Estimates from a network trained on simulations for known or invented materials (not calculations).

compound; symmetry; functional; E_form [eV per atom]
ZrMnCsF₇; Cmcm, no. 63; ML-r²SCAN+U; -3.61
ZnCoHfSb₂; P2₁/m, no. 11; ML-r²SCAN+rVV10; -0.28
RhCo₆AlS₆O₆; C2/m, no. 12; ML-r2SCAN meta-GGA; -1.07
Bi₂BaO₄; C2/c, no. 15; ML-r2SCAN meta-GGA; -1.84
AlMnBeCO₆; P2₁/c, no. 14; ML-r²SCANh; -2.35
NiYSrTe₃; Cmcm, no. 63; ML-r2SCAN meta-GGA; -1.34
HfInScS₅; I4₁/amd, no. 141; ML-r²SCAN+rVV10; -1.56
AuAg₂PdBa₆; P6̄m2, no. 187; ML-r2SCAN meta-GGA; -0.36
TiTeO₅; P1̄, no. 2; ML-HSE06 hybrid DFT; -1.82
NiCoSr; Imma, no. 74; ML-r2SCAN meta-GGA; 0.20
VCo6Zn; Pm-3m; ML-r2SCAN meta-GGA; 0.03
Ta₃La₂N₃; P2/c, no. 13; ML-r2SCAN meta-GGA; -1.17